Machine-learning estimates, not calculations

| Formula | Theory | Remark | Result |
|---|---|---|---|
| hexagonal Ti₅Si₃(101̄0)/tetragonal MnIr(112) | ML-predicted r2SCAN+rVV10 | - | work of separation per unit area 4.66 J m⁻² |
| I4/mcm Ni2B(101) on Fdd2 Ba3P4(010) | ML-predicted r2SCAN+rVV10 | this method failed a lab check: work of separation | work of separation per unit area 1.95 J m⁻² |
| Fm-3m Au(110) on F-43m AgI(110) | ML-predicted r2SCAN+rVV10 | this method failed a lab check: work of separation | work of separation per unit area 0.94 J m⁻² |
| tetragonal TaMoN(001)/tetragonal CsAgO(110) | ML-predicted r2SCAN+rVV10 | this method failed a lab check: work of separation | work of separation per unit area 0.82 J m⁻² |
| Al(001) on V-ended V3Si(001) (A15 structure) | ML-predicted r2SCAN+rVV10 | this method has passed no lab check, and failed one on pairs that react | interface separation energy 3.6 J m⁻² |
| Ir(001) on a MnP-structured NiGe(011) substrate | ML-predicted r2SCAN+rVV10 | this method has passed no lab check, and failed one on pairs that react | interface separation energy 3.81 J m⁻² |
| rhombohedral RbLaO₂(101̄4)/antiperovskite Na₃OCl(110) | ML-predicted r2SCAN+rVV10 | - | work of separation per unit area 0.76 J m⁻² |
| cubic VH₂(111)/hexagonal WSe₂(0001) | ML-predicted r2SCAN+rVV10 | this method failed a lab check: work of separation | work of separation per unit area 0.34 J m⁻² |
| cubic CoSi(110)/cubic InP(100) | ML-predicted r2SCAN+rVV10 | this method failed a lab check: work of separation | work of separation per unit area 1.92 J m⁻² |
| cubic MgAg(110)/monoclinic HfTe₃(001) | ML-predicted r2SCAN+rVV10 | - | work of separation per unit area 0.98 J m⁻² |
| tetragonal MoSi₂(101)/rhombohedral RbSmS₂(101̄4) | ML-predicted r2SCAN+rVV10 | this method failed a lab check: work of separation | work of separation per unit area 1.04 J m⁻² |
| orthorhombic BiTi₈O₇(010)/tetragonal MoSi₂(101) | ML-predicted r2SCAN+rVV10 | - | work of separation per unit area 2.02 J m⁻² |
| Pm-3m Ti3AlC(100) on F-43m LiAlGe(110) | ML-predicted r2SCAN+rVV10 | this method failed a lab check: work of separation | work of separation per unit area 2.33 J m⁻² |
| Pnma IrSi(010) on P-3m1 HfSe2(0001) | ML-predicted r2SCAN+rVV10 | this method failed a lab check: work of separation | work of separation per unit area 0.78 J m⁻² |
| hexagonal TaSi₂(101̄1)/monoclinic ScNbO₄(010) | ML-predicted r2SCAN+rVV10 | this method failed a lab check: work of separation | work of separation per unit area 1.2 J m⁻² |
| orthorhombic ZrTe₅(010)/orthorhombic Pd₃Te₂(021) | ML-predicted r2SCAN+rVV10 | - | work of separation per unit area 0.65 J m⁻² |